Machine-learning estimates, not calculations

- monoclinic ZrO2, F on O's site next to Mo on Zr's site: surrogate HSE06 binding energy (positive if they attract) (F_O(0) + Mo_Zr(-1) + e⁻ → F_O–Mo_Zr(-2)) 0.32 eV